Values estimated by a neural network for possibly hypothetical materials

ML-r2SCAN+U and HSE06 run on Cr(SO4)F (C2/c) finished: electronic polarisability = 7.6 Å³ per formula unit
ML-r²SCAN run on HfMn7Pd8Pt8 (P-3m1) finished: states at Fermi level = 0.428 per eV per atom
ML-r2SCAN+rVV10 run on TiN(001)/SrMoO3(110) interface (remark: this method failed a lab check) finished: contact angle = 93 degrees
ML-r²SCAN run on LiMnO6Si2 (P-1), calculated at 300 K finished: median free path (heat carriers) = 17.9 nm
ML-r²SCAN run on Al14Ba2GaIr2Pd11 (P4/nmm) finished: colour CIELAB (L*) = 79.2
ML-r²SCAN run on HfMnO24Sc14 (P-1) finished: highest longitudinal phonon frequency at gamma = 716 cm-1
ML-r²SCAN run on CrP3 (Pnma) finished: density = 3.98 g/cm³
ML-r2SCAN+rVV10 run on F3Ir2N2 (C2/m) finished: elastic constant (C33) = 123 GPa
ML-r²SCAN run on Nb3Ru (Immm) finished: permittivity at 633 nm (ε2) = 36.7
ML-r²SCAN run on Bi8Gd4Ni3 (P-42m) finished: interband ε2 (3 eV) = 12.2
ML-HSE run on O2RaZn (Cmcm) finished: reflectance below the gap = 0.108
ML-r²SCAN run on B9Ca6Nb2Ni3Pd (Cmmm) finished: cohesive energy with spin-orbit coupling = 5.18 eV/atom
ML-r²SCAN run on Ge2Mn2Sc (I4/mmm) finished: Poisson ratio = 0.285
ML-r²SCAN run on NdRh2As2 (I4/mmm) finished: permittivity at 633 nm (ε1) = 0.3
ML-r²SCAN run on BaAg2SiSe4 (I222) finished: largest longitudinal g = 20 mV m/N
ML-r²SCAN run on Al3NiPd11Y6Zn4 (C2) finished: mean sound speed = 2.40 km/s